Estimated by a model fitted to DFT

Within estimated r²SCAN+rVV10, cubic TmIn3(110) on a rhombohedral Sb2TeSe2(0001) substrate (remark: this method failed a lab check: work of separation) is found to have a work per unit area to separate the interface into two free surfaces of 0.99 J m⁻².
Within estimated r²SCAN+rVV10, rhombohedral Ni3C(10-14) on a cubic LuPd(100) substrate is found to have a work per unit area to separate the interface into two free surfaces of 4.36 J m⁻².
Pm-3n Nb3Pt(100) on I4/mcm Cr5B3(001) was studied in estimated r²SCAN+rVV10, where its work per unit area to separate the interface into two free surfaces equals 5.85 J m⁻².
tetragonal Hf3Si2(110) on a rhombohedral PdCoO2(01-12) substrate was studied in estimated r²SCAN+rVV10, where its work per unit area to separate the interface into two free surfaces equals 4.05 J m⁻².
Within estimated r²SCAN+rVV10, Pm-3m BaMoO3(100) on P63/mmc Ti2InN(0001) is found to have a work per unit area to separate the interface into two free surfaces of 3.77 J m⁻².
cubic PtSn2(111) on a rhombohedral SrCN2(01-12) substrate was studied in estimated r²SCAN+rVV10 (remark: this method failed a lab check: work of separation), where its work per unit area to separate the interface into two free surfaces equals 0.52 J m⁻².
Within estimated r²SCAN+rVV10, trigonal TiTe2(0001) on a cubic Rh(110) substrate is found to have a work per unit area to separate the interface into two free surfaces of 1.86 J m⁻².
Within estimated r²SCAN+rVV10, I4/mcm Ni2B(110) on P-421m BaS3(100) (remark: this method failed a lab check: work of separation) is found to have a work per unit area to separate the interface into two free surfaces of 2.43 J m⁻².